According to ML-r2SCAN+rVV10, MgCdPo$_{2}$ [R3m] has a Young's modulus of 31.6 GPa.

According to ML-r2SCAN, Y$_{3}$Mg$_{3}$Ti$_{2}$Sn$_{4}$B$_{3}$O$_{24}$ [P1] has a r2SCAN gap without the coupling of 3.47 eV.

At the ML-HSE06 level, AgInSeTe [P-1] shows a predicted band gap with spin-orbit coupling of 0.78 eV.

According to ML-r2SCAN, Sc$_{2}$NP [R-3m] has a cohesive energy with spin-orbit coupling of 5.91 eV/atom.

At the ML-r2SCAN level, Sr$_{2}$BiGaO$_{6}$ [I4/m] shows a volume of 12.9 Å³ per atom.

According to ML-r2SCAN+rVV10, HfAs3 [R-3m] has an elastic constant (C13) of 43 GPa.

According to ML-r2SCAN shifted to the HSE06 gap, Ca$_{2}$Gd$_{3}$Sb$_{3}$O$_{14}$ [R-3m] has a direct absorption at 589 nm of 0.0 per μm.

According to ML-r2SCAN, Mg$_{3}$Zr$_{2}$NbZn$_{3}$Pt$_{3}$ [P4/nmm] has a width of hyperbolic range of 0.000 eV.

According to ML-r2SCAN+rVV10, Zn$_{7}$GaCu$_{2}$AsSe$_{4}$S$_{4}$ [P1] has a volume of 20.2 Å³ per atom.

At the ML-r2SCAN+rVV10 level, Si$_{4}$H$_{4}$Cl$_{6}$Ga$_{2}$N$_{2}$ [P-1] shows a distance to the next valence band of 0.370 eV.

At the ML-r2SCAN+U shifted to the HSE06 gap level, Sc$_{2}$TaF$_{8}$ [P-1] shows a direct absorption at 589 nm of 1.6 per μm.

At the ML-r2SCAN+rVV10 level, RbI$_{2}$VBr$_{8}$ [P-1] shows a net magnetic moment of 0.001 μB per atom.

According to ML-r2SCAN, a neutral C vacancy in Ti2NbAlC [P4/mmm] (C-rich) has a change of net moment of 0.00 μB.

At the ML-r2SCAN level, Sr2Mn10Si7Ge2 [P1] shows a spin polarisation at Fermi level of -6 %.

According to ML-r2SCAN+U, the (131) surface of Ca5VS6 [C2/m] has a predicted gap at face of 1.84 eV.

At the ML-r2SCAN level, Hf5ZrP4 [Pbam] shows a universal anisotropy index of 0.61.